Values estimated by a neural network for materials that may not exist.

According to ML-DFT (PBEsol), the (210) surface of CdBeSi2N4 (space group I-4) has an ionisation energy of 5.2 eV.
At the ML-r2SCAN+D3 level, amorphous As19Sb9Se58Te14 (remark: a learned potential made the glass) shows an estimated band gap E_g excluding band-tail states of 1.3 eV.
At the ML-r2SCAN meta-GGA level, Ba3Al4Fe2Si4Ge2O24 (space group C2/c) shows a shear elastic modulus of 56 GPa.
According to an ML model of the study of adsorption in HSE06+D4 (starting from r2SCAN+rVV10's structures), the (0001) surface of CaFe (space group R-3m) has an adsorption energy of oxygen from HSE06 with the D4 dispersion correction of -2.3 eV.
At the ML-HSE06 hybrid DFT level, the (01-11) surface of Zn2AsVO7 (space group P3m1) (from the bulk band edges) shows an ionisation energy of 8.8 eV.
According to ML-r2SCAN meta-GGA, the BeB4C2N2 (112) surface (space group Pnma) has a surface formation energy of 2.0 J/m^2.
At the ML-r2SCAN+rVV10 level, cubic TaN(100) on top of L12 NbIr3(100) (remark: this method failed a lab check) shows a work per unit area to separate the interface into two free surfaces of 4.3 J/m^2.
At the ML-r2SCAN meta-GGA level, Nb2AsSe (space group P6_3/mmc) (remark: without LO-TO splitting) shows a highest phonon wavenumber at q = 0 (without LO–TO splitting) of 291 cm^-1.
According to ML-r2SCAN meta-GGA, an amorphous SiO2/HfO2 stack with an oxide layer whose cations are 50% europium and 50% strontium (remark: a learned potential made the glass; this method failed a lab check; the HfO2 is largely crystalline) has a threshold voltage shift of -0.84 V.
At the ML-r2SCAN meta-GGA level, MnAu2Sn (space group P6/mmm) shows an estimated VBM–CBM gap of 0.0 eV.
According to ML-r2SCAN meta-GGA, Ti3Ru2O11 (space group P-1) has a valence-band hole effective mass of 3 m_0.
According to ML-r2SCAN meta-GGA, PtGeO (space group Pca21) (at 300 K) has a κ_L (isotopically pure) of 22 W/mK.
According to ML-r2SCAN meta-GGA, MnTiSb2 (space group P-3m1) has an estimated VBM–CBM gap of 0.0 eV.
According to ML-r2SCAN with HSE06's shift, amorphous Si69Ge13Sn12C6 oxide (remark: a learned potential made the glass; this method failed a lab check) has an estimated Tauc gap of 5.1 eV.
At the ML-r2SCAN+rVV10 level, K3YIr2Te6 (space group P-3m1) shows a valence-band hole effective mass of 0.9 m_0.
According to ML-r2SCAN meta-GGA, LiScCoSb (space group F-43m) has a ΔE_f of -0.5 eV/atom.
At the ML-r2SCAN+rVV10 level, CuAu(101) on anti-rutile-structured Ti2N(101) (remark: this method failed a lab check) shows a reversible work per unit area to separate the interface into two free surfaces of 2.9 J/m^2.
At the ML-r2SCAN on a learned potential's paths level, F migration by the interstitial mechanism in Ba3SrF8 (space group P2/m) (charge: -1, path: the easiest) shows a migration energy barrier of 0.5 eV.
At the ML-r2SCAN meta-GGA level, Mo3Pb on amorphous ZrO2 (remark: a learned potential made the glass; this method failed a lab check) shows an effective work function of 4.2 eV.
According to ML-r2SCAN+rVV10, bilayer TaNi2TeSe (remark: this method failed a lab check) has an energy per unit area required to separate the layers of 0.37 J/m^2.
According to ML-r2SCAN meta-GGA, Co4CuGa11 (space group P2/m) has an estimated VBM–CBM gap of 0.0 eV.
At the ML-DFT (PBEsol) level, the Co4Cd3C (110) surface (space group P4/mmm) shows a work function Φ of 4.3 eV.
According to ML-r2SCAN meta-GGA, CuSn20Ge4Au3 (space group P-3m1) has an estimated VBM–CBM gap of 0.0 eV.
According to ML-HSE06 + SOC, the InAs0.875Sb0.125–In0.0625Al0.25Ga0.6875As0.375Sb0.625 heterointerface, (001) orientation, at the in-plane lattice constant of GaSb (remark: this method failed a lab check) has a valence-band edge of the first layer above that of the second layer of -0.2 eV.
At the ML-r2SCAN and r2SCAN+rVV10 level, Cd3SI3Cl (space group P2_1/m) shows a static dielectric constant ε_0 of 10.
According to ML-r2SCAN meta-GGA, the PtIn2Te5 (10-11) surface (space group P-3m1) has a surface formation energy of 0.3 J/m^2.
According to ML-r2SCAN+rVV10, Ag2Al2SeS3 (space group C2) (at 300 K) has a κ_L (isotopically pure) of 0.8 W/mK.
According to ML-r2SCAN meta-GGA, the Pd3Si/a-ZrO2 interface (remark: a learned potential made the glass) has an unrelaxed work of separation of 1.0 J/m^2.
According to ML-r2SCAN meta-GGA, HfUSe (space group C2/m) has a plasma frequency of 2.2 eV.
At the ML-r2SCAN meta-GGA level, AcLaY2Mo2N8 (space group P-1) shows a high-frequency dielectric constant of 6.9.
At the ML-r2SCAN+rVV10 level, a-Si0.73B0.14Na0.13O1.735 (remark: a learned potential made the glass) shows a formation energy E_f of -2.9 eV/atom.
At the ML-HSE06 with spin-orbit coupling where it matters, averaged at 300 K, over all directions level, GaBP2 (space group P-4m2) shows an avg. m_h* at the HSE06 level of 0.3 m_0.